Approximate values from a learned model for known or invented materials

Calculations on Zr2PdIn8 (space group P4/mmm) with ML-DFT (r2SCAN) yield an elastic constant C<sub>66</sub> of 30 GPa.
With ML-DFT (r2SCAN), we obtain for BiCrO4F (space group C2/m) an elastic constant C<sub>66</sub> of 5 GPa.
Calculations on Al<sub>2</sub>Ga<sub>2</sub>Co<sub>12</sub>Te<sub>2</sub>Mo (space group P4/mmm) with ML-DFT (r2SCAN) yield an elastic constant C<sub>66</sub> of 60 GPa.
Calculations on BiCaTaO<sub>6</sub> (space group Cmm2) with ML-r2SCAN+U yield an elastic constant C<sub>66</sub> of 47 GPa.